Task: estimate the ML-DFT-r2SCAN result for C$_{12}$H$_{10}$CoN$_{2}$O$_{6}$ (#15).
Answer: mean lattice thermal conductivity with one isotope of each element at 300 K by the Boltzmann equation in r2SCAN 2.21 W/(m K)

Q: What does ML-r²SCAN+rVV10 give for S$_{5}$Br$_{2}$O$_{18}$ (#15)?
A: The hole mass is 13.1 m_e.

Task: estimate the ML model of an optimally tuned hybrid with spin-orbit coupling result for Cu2Al2SSe3 (Pnna).
Answer: estimated band gap 2.85 eV

Task: estimate the ML-DFT-r2SCAN result for CoSi on SiGe(110).
Answer: interface energy 1.68 J/m²